Learned estimates of DFT results for real and hypothetical materials (not first-principles results).

When a-SiAlO<sub>x</sub>N<sub>y</sub> (Si:Al = 92:8, O:N = 92:8) is calculated with ML-r²SCAN+rVV10 (remark: a learned potential made the glass), the density is 2.33 g/cc.
We ran ML-r²SCAN+rVV10 on amorphous Fe77Al15La5Si3 oxide (remark: a learned potential made the glass) and found that its density is 4.87 g/cc.
When amorphous La71Fe29 oxide is calculated with ML-r²SCAN+rVV10 (remark: a learned potential made the glass), the density is 6.03 g/cc.
We ran ML-r²SCAN+rVV10 on a-Bi<sub>0.44</sub>Al<sub>0.39</sub>Ga<sub>0.17</sub>O<sub>1.5</sub> (remark: a learned potential made the glass) and found that its density is 6.40 g/cc.
When a-W<sub>0.44</sub>Sn<sub>0.37</sub>In<sub>0.19</sub>O<sub>2.345</sub> is calculated with ML-r²SCAN+rVV10 (remark: a learned potential made the glass), the density is 6.38 g/cc.
When Co<sub>0.72</sub>Zr<sub>0.19</sub>Hf<sub>0.09</sub> amorphous alloy is calculated with ML-DFT (r2SCAN) (remark: a learned potential made the glass), the density is 9.12 g/cc.
When a-Sc<sub>0.9</sub>Ge<sub>0.1</sub>O<sub>1.55</sub> is calculated with ML-r²SCAN+rVV10 (remark: a learned potential made the glass), the density is 3.94 g/cc.
When Fe<sub>0.59</sub>Hf<sub>0.21</sub>Si<sub>0.2</sub> amorphous alloy is calculated with ML-DFT (r2SCAN) (remark: a learned potential made the glass), the density is 9.17 g/cc.
We ran ML-r²SCAN+rVV10 on a-LaSiZrO<sub>x</sub>N<sub>y</sub> (La:Si:Zr = 49:32:19, O:N = 61:39) (remark: a learned potential made the glass) and found that its density is 5.31 g/cc.
When Ni<sub>0.65</sub>Hf<sub>0.21</sub>Sn<sub>0.14</sub> amorphous alloy is calculated with ML-DFT (r2SCAN) (remark: a learned potential made the glass), the density is 10.81 g/cc.
When a-SiAlO<sub>x</sub>N<sub>y</sub> (Si:Al = 76:24, O:N = 42:58) is calculated with ML-r²SCAN+rVV10 (remark: a learned potential made the glass), the density is 2.90 g/cc.
We ran ML-r²SCAN+rVV10 on a-La<sub>0.42</sub>Ti<sub>0.34</sub>Zr<sub>0.17</sub>Si<sub>0.07</sub>O<sub>1.79</sub> (remark: a learned potential made the glass) and found that its density is 5.21 g/cc.